1. a-HfO2 with a Cu3V metal gate: ML-r²SCAN (remark: a learned potential made the glass; this method failed a lab check) WF_eff 4.0 eV
2. Ca4 Ge2 In1(100) surface (C2/c): ML-GGA-PBEsol work function 3.1 eV